Properties predicted by machine learning for possibly hypothetical materials (not simulated directly):

The point defect Li_Zn in CuZn₃InS₅ (No. 1) was studied in ML-r²SCAN with HSE06 band edges (remark: further charges may be stable), where its trap level Et − Ev (0/-) equals 0.17 eV.